Estimates from a network trained on simulations for real and hypothetical materials (not calculations)

amorphous As–Sb–Se (11 at.% As, 9 at.% Sb and 80 at.% Se); ML-r2SCAN+D3 (remark: a learned potential made the glass); formation energy 0.02 eV/atom
Na2CuO2 (sodium copper oxide) (#71); ML-DFT (r2SCAN); estimated band gap 1.23 eV
AcCrO3 (P21/c), (11-1) surface; ML-r2SCAN+U+rVV10; ionization potential 4.58 eV
K2AgVTe4 (potassium silver vanadium telluride) (#2); ML-DD-r2SCANH with spin-orbit coupling; estimated band gap 1.31 eV
amorphous Ag24Ga34Te42; ML-DFT (r2SCAN) (remark: a learned potential made the glass); static dielectric constant 19.7
RbSc2F7 (Cmmm); ML-hybrid DFT (HSE06); electronic permittivity 2.19
amorphous SiO2–HfO2 dielectric stack incorporating a layer of Nb–Y–O with cation fractions of 75% Nb and 25% Y; ML-DFT (r2SCAN) (remark: a learned potential made the glass; this method failed a lab check; the HfO2 is largely crystalline); threshold shift -0.183 V
Al2MnTi2SiO9 (#2); ML-r2SCAN, quasi-harmonic to first order; mean linear thermal expansion at 300 K by r2SCAN 6.0 10⁻⁶/K
amorphous Ta73Y19B4Cu4 oxide; ML-r2SCAN+rVV10 (remark: a learned potential made the glass); Young's modulus 93 GPa
Nb2NAsS (#156); ML-r2SCAN+rVV10; estimated band gap 0.00 eV
Ga2MnZr7La14S39 (#33); ML-DFT (r2SCAN); electronic permittivity by r2SCAN 7.18
MoO2Cl2·H2O (Pmn21); ML-r2SCAN+rVV10; mean electron mass 4.0 electron masses
SrMgIr2S6 (strontium magnesium iridium sulfide) (#15), S vacancy (v_S) diffusion, path: the easiest; ML-r2SCAN on a learned potential's paths; migration barrier 1.33 eV
KLiPbSe2 (potassium lithium lead selenide) (#12); ML-r2SCAN+rVV10, quasi-harmonic to first order; mean linear thermal expansion at 300 K by r2SCAN 23.2 10⁻⁶/K
CsCdTiF6 (cesium cadmium titanium fluoride) (#5); ML-r2SCAN+U+rVV10; estimated band gap 1.99 eV
GeTl2As4O11(310) surface (#5); ML-DFT (r2SCAN); surface energy 0.33 J/m²
C18H17N3OS (#2), point defect v_O; ML-DD-RSH-CAM (remark: further charges may be stable); transition level above valence band (+1/0) 1.17 eV
BiAl3Te3 (bismuth aluminum telluride) (#166), (21-31)-oriented surface, from the bulk band edges; ML-r2SCAN+rVV10; ionization potential 5.22 eV
Zn3O(SO4)2 (P21/m), Eu on Zn's site; ML-r2SCAN with HSE06 band edges (remark: further charges may be stable); transition level above valence band (+1/0) 3.20 eV
Ba3Mn3In6Ag3Ge4 (I4mm); ML-DFT (r2SCAN); estimated band gap 0.00 eV
amorphous Ge–Si–As–Te (12 at.% Ge, 7 at.% Si, 19 at.% As and 62 at.% Te); ML-r2SCAN+rVV10 (remark: a learned potential made the glass); formation energy 0.07 eV/atom
ZnMn3Se4 (zinc manganese selenide) (#215), point defect v_Se; ML-hybrid DFT (HSE06) (remark: further charges may be stable); transition level above valence band (+1/0) 1.22 eV
Ba3W2O9(11-23)/trigonal SiO2(10-11) interface, coincidence cell 2; ML-r2SCAN+rVV10 (remark: this method failed a lab check); work of separation 1.98 J/m²
LiGa3 intermetallic (#221); ML-DFT (r2SCAN); shear modulus 20.1 GPa
amorphous Sb–Se–S (20 at.% Sb, 18 at.% Se and 62 at.% S); ML-r2SCAN+D3 (remark: a learned potential made the glass); formation energy -0.02 eV/atom
barium molybdate (BaMoO4) (#63), (010)-oriented surface, from the bulk band edges; ML-hybrid DFT (HSE06); ionization potential 8.45 eV
K0.5Ag0.5Ta0.5Nb0.5O3–Ba0.5Sr0.5Hf0.25Ti0.75O3 heterointerface, (001) orientation, at the in-plane lattice constant of Ba0.5Sr0.5TiO3; an ML model of a dielectric-dependent hybrid with spin–orbit coupling (remark: this method failed a lab check); electron barrier from the first layer into the second 0.26 eV
C10H13NaO9 (#2); ML-r2SCAN+rVV10; mean electron mass 8.1 electron masses
InAlAs (In fraction 0.6875)–In0.5625Al0.4375As0.9375Sb0.0625 heterointerface, (001) orientation, at the in-plane lattice constant of In0.81Al0.19As; ML-HSE06 with spin–orbit coupling (remark: this method failed a lab check); hole barrier from the first layer into the second -0.03 eV
Cs3Sc7O12 (cesium scandium oxide) (#12), (401)-oriented surface; ML-RPBE; adsorption energy of H by RPBE 0.61 eV
As2Te3(100) with a Pt(100) overlayer; ML-r2SCAN+rVV10 with HSE06 band edges (remark: this method failed a lab check); electron barrier 0.33 eV
Fe2PtS4 (iron platinum sulfide) (#65); ML-r2SCAN+rVV10; energy of formation -0.47 eV per atom